Estimates, from a fitted model

For each compound: ML-estimated bandgap [electronvolts]; ML-estimated rigidity modulus [gigapascals]; ML-estimated highest optical mode frequency [cm-1]
TlHfYS4 (space group Imma) 1.88 23.2 361
HgICl 3.11 6.2 288
CuI0.95O0.05 2.81 13.7 215
Al0.73B0.27N 5.98 145 978
BaCe2S4 (space group I-43d) 2.11 31.7 295
K1.98Cs0.02IrCl6 1.75 7.3 349
EuTeGeSe4 1.22 15.0 284
BiAsSe2O 0.86 23.2 501